Estimated by a model fitted to DFT

* polar orthorhombic HfO2 [Pca21, no. 29], fluorine at the oxygen position paired with copper at an interstitial site: ML-HSE06 pairing energy (isolated defects minus complex) for F(O)[+1] + Cu(i)[+2] -> (F(O)–Cu(i))[+3] -0.3 eV
* β-Ga2O3, magnesium at the gallium position paired with tungsten at the gallium position: surrogate HSE06 pairing energy (isolated defects minus complex) for Mg(Ga)[−1] + W(Ga)[+2] -> (Mg(Ga)–W(Ga))[+1] 0.87 eV
* low quartz (SiO2), tin at the silicon position paired with zinc at the silicon position: ML-predicted HSE06 pairing energy (isolated defects minus complex) for Fermi energy at the conduction band edge -1.48 eV
* θ-Al2O3 [C2/m], Ga on Al's site next to Se on O's site: surrogate HSE06 pairing energy (isolated defects minus complex) for Ga(Al)[0] + Se(O)[+2] -> (Ga(Al)–Se(O))[+2] 0.14 eV